A fitted model's guesses for known or invented materials (not calculations):

Formula, Symmetry, Case, Theory, Formation enthalpy [eV]
SnTe, Pnma, "neutral Te vacancy, Te-rich", ML-r2SCAN+rVV10, 2.0
Ca4Au5Ge3, Cm, "neutral Au vacancy, Au-rich chemical potentials", ML-DFT-r2SCAN, 1.1
Ca2TaTiSi4O12, P-1, "neutral O vacancy, O-rich chemical potentials", ML-r2SCAN+U, 5.8
PbInO3, P-43n, "neutral In vacancy, In-rich", ML-r2SCAN+U, 6.4
Be4ZrN4, P2/c, "neutral N vacancy, N-rich chemical potentials", ML-DFT-r2SCAN, 4.1
InAlO3, R-3, "neutral O vacancy, O-rich chemical potentials", ML-r2SCAN+U, 5.1
Zr5MoZn4, P4/mmm, "neutral Mo vacancy, Mo-rich chemical potentials", ML-DFT-r2SCAN, 1.5
CdSc4Zr(AsO4)6, Cm, "neutral O vacancy, O-rich chemical potentials", ML-DFT-r2SCAN, 2.0
PNb3S6, P63/mcm, "neutral Nb vacancy, Nb-rich chemical potentials", ML-DFT-r2SCAN, 4.9
Rb2PbZnO4, I-4, "neutral Zn vacancy, Zn-rich", ML-DFT-r2SCAN, 5.9
Y2Rh2Zn, Fdd2, "neutral Rh vacancy, Rh-rich", ML-DFT-r2SCAN, 2.0
Hf26Nb2Ti4C19N13, Pmmm, "neutral N vacancy, N-rich", ML-DFT-r2SCAN, 1.6
YTiPt6, P4/mmm, "neutral Y vacancy, Y-rich chemical potentials", ML-DFT-r2SCAN, 5.1
Sn2FeWO6, Immm, "neutral Sn vacancy, Sn-rich", ML-r2SCAN+U, 1.2
Zr16TlPbC8Te6, Amm2, "neutral Zr vacancy, Zr-rich chemical potentials", ML-DFT-r2SCAN, 2.4
Nb2TiC2, R-3m, "neutral C vacancy, C-rich", ML-DFT-r2SCAN, 2.1
Nb7MoSe16, P-6m2, "neutral Mo vacancy, Mo-rich", ML-r2SCAN+rVV10, 4.8
AgPd3Se4, P42/m, "neutral Pd vacancy, Pd-rich chemical potentials", ML-r2SCAN+rVV10, 1.8
Ti11Si5, I422, "neutral Si vacancy, Si-rich", ML-DFT-r2SCAN, 3.8
TaMnSi, P-62m, "neutral Si vacancy, Si-rich chemical potentials", ML-DFT-r2SCAN, 3.0
MgHg7Se8, F-43m, "neutral Se vacancy, Se-rich chemical potentials", ML-DFT-r2SCAN, 1.4
HfS2, Fd-3m, "neutral Hf vacancy, Hf-rich", ML-DFT-r2SCAN, 8.3
Ba4Nb2O9, P21/c, "neutral O vacancy, O-rich chemical potentials", ML-DFT-r2SCAN, 5.9
Ba4PtTe3, Cmmm, "neutral Pt vacancy, Pt-rich chemical potentials", ML-DFT-r2SCAN, 1.5
Mg4ZrZn2Ni3, R-3, "neutral Ni vacancy, Ni-rich", ML-DFT-r2SCAN, 1.0
RaCeHfHgO6, R-3, "neutral O vacancy, O-rich chemical potentials", ML-DFT-r2SCAN, 3.0
Ca3CdSe4, P-43m, "neutral Se vacancy, Se-rich", ML-r2SCAN+rVV10, 3.8
CuAlCr4Se8, F-43m, "neutral Cu vacancy, Cu-rich chemical potentials", ML-DFT-r2SCAN, 0.5
RhIrSb6, C2/m, "neutral Sb vacancy, Sb-rich chemical potentials", ML-DFT-r2SCAN, 3.0
Sr2Ni4ZnGe3, P-4m2, "neutral Sr vacancy, Sr-rich", ML-DFT-r2SCAN, 3.2
Ti2Ta2O9, Pmmn, "neutral O vacancy, O-rich chemical potentials", ML-DFT-r2SCAN, 5.0
Hg2RhF6, P42/mnm, "neutral F vacancy, F-rich chemical potentials", ML-DFT-r2SCAN, 3.0